Cs2LiInSb2 (Ibam) | ML-r²SCAN | static dielectric constant: 12.0
melt-quenched amorphous Ge20S18Te62 | ML-r²SCAN+D3 (remark: a learned potential made the glass) | formation energy: -0.01 eV/atom
Si3S6Se4 (P-1), neutral Se vacancy, Se-rich | ML-r²SCAN+rVV10 | formation energy: 1.01 eV
V3Ru/amorphous silica interface | ML-r²SCAN (remark: a learned potential made the glass) | unrelaxed work of separation: 2.05 J/m²
BaSrCeBiO6 (P-1), at 300 K | ML-r²SCAN | isotopically pure lattice thermal conductivity: 1.41 W/(m K)
melt-quenched amorphous Si0.46Ca0.39Zr0.15O1.61 | ML-r²SCAN+rVV10 (remark: a learned potential made the glass) | Young's modulus: 78 GPa
Rb2Si4O9 (P-62m) | ML-r²SCAN+rVV10 | hole mass: 3.15 m_e
lithium phosphate (100) (Pnma) deposited on Ba2ZnAs2(010) (Ibam), coincidence cell 2 | ML-r²SCAN+rVV10 (remark: this method failed a lab check) | work of separation: 0.67 J/m²
ZrCo2B6 (R-3m) | ML-GGA-PBEsol | predicted band gap: 0.00 eV
bismuth(0001)–Ca-terminated calcium titanate (010) (orthorhombic perovskite structure) interface | ML-r²SCAN+rVV10 with HSE06 band edges | electron barrier: 2.04 eV
USc5In4 (P4/mmm), pair of U_Sc and Sc_U antisite defects, charge: 0 | ML-r²SCAN | energy to exchange two nearby atoms: 0.07 eV
Sc(0001) on CaF2(111) (fluorite structure) | ML-r²SCAN+rVV10 with HSE06 band edges | electron barrier: 1.99 eV